# ML estimates (not first-principles results)

Q: What does ML-r2SCAN+rVV10 give for orthorhombic CH4AgClN2S (Pbca, orthorhombic)?
A: The average electron effective mass is 1.09 mₑ.

Task: estimate the ML-r2SCAN result for GaN(000-1) covered by Ti3Sb.
Answer: specific interfacial energy -1.22 J/m^2

Q: What does ML-r2SCAN give for tetragonal Hf1 Pt6 Zn1 (P4/mmm, tetragonal)?
A: The predicted E_gap is 0.00 eV.

Q: What does ML-r2SCAN give for tetragonal Ba4 Ge8 Ni2 Pt6 Rh3 V2 (P-4m2, tetragonal)?
A: The plasma energy is 2.36 eV.

Q: What does ML-r2SCAN give for the (100) surface of triclinic Al2 P4 S13 (P-1, triclinic)?
A: The VBM depth below vacuum is 6.46 eV.

Task: estimate the ML-r2SCAN+U on a learned potential's paths result for tin vacancy (Va_{Sn}) diffusion in monoclinic O5 Sn3 V1 (C2/m, monoclinic) (ion charge: 2, path: the easiest).
Answer: migration energy 0.92 eV

Q: What does ML-HSE06 give for NiPtGaGe (Pmmm)?
A: The predicted E_gap is 0.00 eV.

Q: What does ML-r2SCAN+rVV10 give for the (30-1) surface of monoclinic As1 Au1 Sn1 (C2, monoclinic)?
A: The surface energy γ is 0.88 J/m^2.